ThSb (thorium monoantimonide) [#225]; ML-r2SCAN+rVV10; ratio of bulk to shear moduli (K/G): 2.34
Tutton salt Tl$_2$Cu(SO$_4$)$_2$·6H$_2$O; ML-r2SCAN + SOC; r²SCAN energy gap with spin-orbit interaction: 1.84 eV
CaY$_7$Ga$_2$As [#143]; ML-r2SCAN; volume-specific absorption cross-section σ$_{abs}$/V of a small sphere in H₂O (400–700 nm): 21.1 μm²/μm³
Mn2ZnAg [I-4m2]; ML-r2SCAN; rms band velocity at the Fermi level: 4.71 ×10⁵ m/s
TlCuIn2Se4 [I-4], at 300 K; ML-r2SCAN+rVV10; lattice thermal diffusivity: 0.55 mm²/s
Fm-3m Cu(110) on F-43m CdS(100); ML-r2SCAN+rVV10 with HSE06 band edges (remark: this method failed a lab check); barrier height Φ$_{Bp}$: 1.60 eV
Y$_{12}$Cu$_6$Sn [#204]; ML-r2SCAN; absorptive part of the interband relative permittivity at 1.25 eV: 29.2
Pd2HfF8 [C2/m]; ML-r2SCAN; Fröhlich polaron coupling constant for holes: 7.9
Ti$_4$RuOs$_3$ [#166]; ML-r2SCAN; predicted energy gap including spin-orbit interaction: 0.00 eV
P63/mmc Ti3SiC2(0001) on Cmc21 WP2(010); ML-r2SCAN+rVV10; Φ(film) − Φ(substrate): -0.15 eV
SrIr$_2$ZnSi [#129]; ML-r2SCAN; average sound speed v$_{avg}$: 2.69 km s⁻¹
ordered Ba$_{0.5}$Ca$_{0.5}$ZnCu [#164]; ML-r2SCAN; localized surface plasmon resonance quality factor −ε$_1$/ε$_2$ at 633 nm: 1.02